C6H6MnN4S2 in P21/c by ML-HSE06 -> high-frequency dielectric constant 2.95
orthorhombic CsAs in P2_12_12_1 by ML-HSE06 -> high-frequency dielectric constant 6.02
Al4GaO6 in Pnma by ML-HSE06, on the structure from r²SCAN -> optical dielectric constant ε_∞ calculated with HSE06 3.77
tetragonal BeCdS2 in P-4m2 by ML-r2SCAN -> high-frequency dielectric constant ε_∞ (r2SCAN) 5.35
trigonal YCrFeO6 in P-31c by ML-r²SCAN+U and HSE06 -> high-frequency dielectric constant 6.56
RaLuNdHfO6 in F-43m by ML-PBE0 -> high-frequency dielectric constant 4.09
monoclinic Na3AlSe3 in P2_1/c by ML-HSE06 -> high-frequency dielectric constant 3.94
monoclinic Li5Mg7Ta7Ni6O37 in C2 by ML-r²SCAN+U and HSE06 -> high-frequency dielectric constant 4.45
cubic yttrium(III) fluoride in Pm-3m by ML-HSE06, on the structure from r²SCAN -> optical dielectric constant ε_∞ calculated with HSE06 1.86
monoclinic ordered Cd0.5Mg0.5Se0.5S0.5 in C2/m by ML-r2SCAN -> high-frequency dielectric constant 4.79
monoclinic Zr4CuAg7Se12 in C2/m by ML-HSE06 -> high-frequency dielectric constant 8.9
CdSiO3 in Pbcn by ML-HSE06 -> high-frequency dielectric constant 3.03
monoclinic BiNi2ScS6 in C2/m by ML-HSE06 -> high-frequency dielectric constant 11.4
triclinic ordered Cs0.5K1.5TeO4 in P-1 by ML-HSE06 -> high-frequency dielectric constant 2.47
orthorhombic K3IO5 in Cmcm by ML-r2SCAN -> high-frequency dielectric constant 2.66
KBeZn7As15 in P41212 by ML-r²SCANh -> high-frequency dielectric constant 9.9
monoclinic Sr2VWF6 in C2/m by ML-r²SCAN+U and HSE06 -> high-frequency dielectric constant 2.94
triclinic Na3Zn3Tc2P11 in P-1 by ML-HSE06 -> high-frequency dielectric constant 10.0
AlPO3Se in P1 by ML-HSE06 -> high-frequency dielectric constant 2.84
monoclinic NaBi5Nb4O18 in Cm by ML-r2SCAN -> high-frequency dielectric constant ε_∞ (r2SCAN) 5.48
rhombohedral CdAlSbTe in R3m by ML-r²SCAN and r²SCAN+rVV10 -> high-frequency dielectric constant 9.1
monoclinic MnFeV4O12 in C2/c by ML-r²SCAN+U and HSE06 -> high-frequency dielectric constant 4.34
triclinic AlHfTaN4 in P-1 by ML-r2SCAN -> high-frequency dielectric constant 8.1
monoclinic Zn2MnSe3 in Cc by ML-r²SCAN+rVV10 and PBEsol+U -> high-frequency dielectric constant 6.85